Estimated by a model fitted to DFT

With estimated r2SCAN, we obtain for Cu(Si) diffusing via V(Si) in the -2 charge state in SiC (4H) a diffusion barrier of 3.29 eV.
With ML-r2SCAN, we obtain for mobile interstitial S in charge state 0 in ZnSe (zinc-blende) a rate-limiting migration barrier of 0.65 eV.